# Values estimated by a neural network for possibly hypothetical materials (not calculations)

Calculations on BiRuP (space group P2_1/c, #14) with ML-r2SCAN meta-GGA yield a plasma energy ħω_p of 2.69 eV.

Calculations on SnPtSc4 (space group P2_1/m, #11) with ML-r2SCAN meta-GGA yield a predicted band gap of 0.00 eV.

With ML-HSE06 hybrid DFT, we obtain for MnLaBaN4 (space group P2_1/m, #11) a predicted band gap of 2.26 eV.

With ML-HSE06 + SOC, we obtain for the In0.125Al0.375Ga0.5N/InxGa1−xN (x = 0.0625) heterojunction, pseudomorphic on AlN(0001) (remark: this method failed a lab check) a conduction-band edge of In0.0625Ga0.9375N above that of In0.125Al0.375Ga0.5N of -0.19 eV.

With ML-r2SCAN meta-GGA, we obtain for amorphous Y50Al36Si14 oxide (remark: a learned potential made the glass) a predicted Eg including tail states of 4.34 eV.

With ML-r2SCAN meta-GGA, we obtain for Al4Ba3 (space group Cmcm, #63) a predicted band gap of 0.00 eV.

With ML-r2SCAN+D3, we obtain for a-Ga12Ge36As14S38 (at.%) (remark: a learned potential made the glass) a formation energy per atom of -0.21 eV/atom.

Calculations on Cr2MnK2S6 (space group C2/m, #12) with ML-r2SCAN meta-GGA yield a valence-band hole effective mass of 2.41 mₑ.

Calculations on Y4Sc6Nb3Cu3Si10Rh6(001) surface (space group P4/mmm, #123) with ML-r2SCAN meta-GGA yield a workfunction of 2.83 eV.

Calculations on a neutral Mg vacancy in MgZnSn2As4 (space group I-4) (Mg-rich) with ML-r2SCAN meta-GGA yield a defect formation enthalpy ΔHf of 3.38 eV.

Calculations on CrMnGeO5(100) surface (space group P-1, #2) with ML-r2SCAN+U yield an ionization energy of 5.67 eV.

With ML-HSE06 hybrid DFT, we obtain for GaMnMg2LaP4 (space group Pnma, #62) a predicted band gap of 0.98 eV.

With ML-HSE06 hybrid DFT, we obtain for S on F's site in KAsF6 (space group R-3m) (remark: further charges may be stable) a (+1/0) thermodynamic transition level above the valence band edge of 3.31 eV.

Calculations on an orthorhombic Mo2C(010) contact on rhombohedral Al2O3(0001) with ML-r2SCAN+rVV10 with HSE06 band edges (remark: this method failed a lab check) yield an n-type Schottky barrier of 4.00 eV.

With ML-r2SCAN meta-GGA, we obtain for a-In35P2S63 (at.%) (remark: a learned potential made the glass) a dielectric constant κ (static) of 15.5.

Calculations on interstitial Al in ScIn23Al8P32 (space group P-42m) (in the growth that favours it most) with ML-r2SCAN+rVV10 with HSE06 band edges (remark: further charges may be stable) yield a formation energy for EF in the middle of the band gap of 2.98 eV.